At the ML-r²SCAN level, a neutral Cu vacancy in CuBeGaS3 [Cc] (Cu-rich) shows a formation energy E_f of 0.70 eV.
At the ML-r²SCAN level, a neutral vacancy on the Bi sublattice (VBi) in Bi₂MoO₆ [Pca2₁] (Bi-rich) shows a formation energy E_f of 6.21 eV.
According to ML-r²SCAN, a neutral vacancy on the Au sublattice (VAu) in Au₄Cd₃Si [I4/mmm] (Au-rich) has a formation energy E_f of 0.12 eV.
According to ML-r²SCAN, a neutral vacancy on the O sublattice (VO) in CaBa₃Sr₄Ir₄Ta₄O₂₄ [P4̄3m] (O-rich) has a formation energy E_f of 4.53 eV.